InAgSeO (Cc) / ML-HSE / formation energy -0.71 eV/atom
Ir₄GaZnZrMg (P3) / ML-r²SCAN / formation energy -0.61 eV/atom
Ta₅ZrC₂ (C2/m) / ML-r²SCAN / formation energy -0.47 eV/atom
CdCaNa₂Sb₂ (P1) / ML-r2SCAN+rVV10 / formation energy -0.73 eV/atom
Ca3Er2Mg6Ni12S (P4/mmm) / ML-r²SCAN / formation energy -0.28 eV/atom
N₃ZnGe₂ (Pnma) / ML-r²SCAN / formation energy -0.13 eV/atom
Nb₂Ba₃O₈ (C2/c) / ML-r²SCAN / formation energy -3.15 eV/atom
CsK8Na3In4Cl24 (P-1) / ML-r2SCAN+rVV10 / formation energy -1.97 eV/atom
ScB4 (P4/mbm) / ML-r²SCAN / formation energy -0.50 eV/atom
ZrKLiF₆ (P3̄1c) / ML-r²SCAN / formation energy -3.67 eV/atom
NiCuNd₂O₄ (Amm2) / ML-r²SCAN / formation energy -2.43 eV/atom
C₁₀H₁₃ClV₃O₃P (P1̄) / ML-r2SCAN+rVV10 / formation energy -0.44 eV/atom
AlIr₃FeLi (P6̄) / ML-r²SCAN / formation energy -0.39 eV/atom
LaBa₂SbO₆ (Pn3̄) / ML-r2SCAN+rVV10 / formation energy -2.94 eV/atom
CoHf₅P₃ (Pnma) / ML-r²SCAN / formation energy -1.14 eV/atom
Mg₃Li₁₃ (Amm2) / ML-r2SCAN+rVV10 / formation energy 0.01 eV/atom
Mo₆In₅Nb₉O₃₀ (Immm) / ML-r²SCAN / formation energy -2.22 eV/atom
W₃NbTa₂ (Cmmm) / ML-r²SCAN / formation energy -0.06 eV/atom
Rb2BeGeS4 (Pmn21) / ML-HSEsol / formation energy -1.05 eV/atom
GaCdAlNa₅Si₂As₇ (P222₁) / ML-LAK / formation energy -0.47 eV/atom
In₁₀Ca₇ (R3̄m) / ML-r²SCAN / formation energy -0.52 eV/atom
MgCrO₄ (magnesium chromate(VI)) (P3₁21) / ML-r²SCAN / formation energy -2.24 eV/atom
RuCoBiO₆ (P3̄1m) / ML-r2SCAN+rVV10 / formation energy -1.18 eV/atom
SnSr₃O₄ (P3̄m1) / ML-r²SCAN / formation energy -2.56 eV/atom